Approximate values from a learned model for possibly hypothetical materials:

* tetragonal GaNbB (space group P4/nmm, #129): ML-PBEsol predicted band gap 0.00 eV
* La6PaCu2Br3O11 (space group I4mm): ML-r2SCAN+rVV10 predicted band gap 1.62 eV
* orthorhombic Mg<sub>3</sub>TiO<sub>5</sub> (space group Cmcm, #63), N on the O site (NO): ML-r2SCAN with HSE06 band edges (remark: further charges may be stable) transition level above valence band (0/-1) 1.73 eV
* monoclinic Eu<sub>2</sub>Os<sub>2</sub>B<sub>2</sub>C (space group C2/m, #12): ML-r2SCAN predicted band gap 0.00 eV